Machine-learning estimates, not calculations

Within estimated HSE06, the P_O-Ni_i pair in monoclinic ZrO2 (remark: shallow levels aren't counted) is found to have a +5/+3 ionization level above the VBM of 2.07 eV.
Ca on Al's site next to Mn on Al's site in wurtzite AlN was studied in surrogate HSE06 (remark: shallow levels aren't counted), where its +1/0 ionization level above the VBM equals 1.17 eV.
Within ML-predicted HSE06, the nearest-neighbour pair of one Mg atom in place of a host Si atom and substitutional Se on the Si site in diamond cubic Si in Fd-3m (remark: shallow levels aren't counted) is found to have a transition level above valence band (+1/0) of 0.08 eV.
A nearest-neighbor pair of a Fe atom at an interstitial site and Sn in place of one Si atom in beta-Si3N4 was studied in ML-estimated HSE06 (remark: shallow levels aren't counted), where its +2/+1 charge-state transition energy above the VBM equals 0.6 eV.